Surrogate-model predictions for known or invented materials (not calculations).

With ML-r2SCAN with HSE06 band edges, we obtain for the point defect $\mathrm{Br_{O}}$ in Ba$_5$Pt$_2$O$_9$ (barium platinum oxide) [P321, No. 150] (remark: further charges may be stable) a (+/0) CTL above the VBM of 1.62 eV.